Rough figures, taken from calculations and perturbed at random.

If you need the shift of the electron barrier for Ga substituting for Ge in an amorphous Ti$_{0.50}$(Si,Ge)0.50 contact film on Si$_{0.5}$Ge$_{0.5}$ (sample 3, site 13, 8 Ti and 1 Si neighbors), approximate HSE06 + SOC gives 0.1 eV.
Note that the approximate HSE06 transition level above valence band (-2/-3) for an aluminum-site vacancy paired with an oxygen-site vacancy in rhombohedral lanthanum aluminium oxide (R-3c) is about 4.8 eV.
Question: For the Si$_{0.5}$Ge$_{0.5}$/Si(001) heterostructure with an interfacial Ge or Si atom replaced by Pb (0.84 x 10^14 cm^-2) (remark: the alloy is an ordered stand-in), what is the segregation energy (from the interior of Si) in approximate r²SCAN? Answer: -0.01 eV.
Method: approximate r²SCAN; property: shift of the band offsets (Al0.25Ga0.75As less GaAs); structure: the Fe-for-Al or Fe-for-Ga substitution at the heterointerface of Al$_{0.25}$Ga$_{0.75}$As on (001)-oriented GaAs (1.56 x 10^14 cm^-2); value: 0.02 eV.
What does approximate r2SCAN+rVV10 with HSE06 band edges give for the hole barrier of a film of LaNi$_2$(111) (Fd-3m) on MoSe$_2$(0001) (P6$_3$/mmc) (remark: this method failed a lab check: a barrier's change between two metals on one substrate)? 1.01 eV.
With exchange and correlation described by approximate r2SCAN+rVV10 with HSE06 band edges, the hole barrier from the lower sheet into the upper for a GeI$_2$/SnS van der Waals heterostructure (remark: this method failed a lab check: barrier for holes) is 1.33 eV.
Within approximate HSE06, the transition level below conduction band (+6/+3) for carbon on the oxygen site paired with molybdenum on the indium site in cubic diindium trioxide (remark: C_O–Mo_In(+6) has rearranged away from the named sites; C_O–Mo_In(+6) may not be converged; the host may rearrange around C_O–Mo_In(+6); a level of C_O–Mo_In may be missing) comes to about 1.55 eV.
For reference, the approximate HSE06 binding energy (positive if they attract) (between neutral defects) for Cd on Ga's site next to a vacancy of Ga in wurtzite GaN (P63mc) (remark: Cd_Ga–v_Ga(0) can rearrange into a lower defect; the host may rearrange around Cd_Ga–v_Ga(0); Cd_Ga–v_Ga can rearrange into a lower defect) is 1.28 eV.
The table lists the approximate HSE06 transition level above valence band (-2/-3) for a substitutional aluminum impurity paired with a vacancy in cubic diamond (carbon) (remark: Al_C–v_C(-3) may not be converged) as about 3.71 eV.
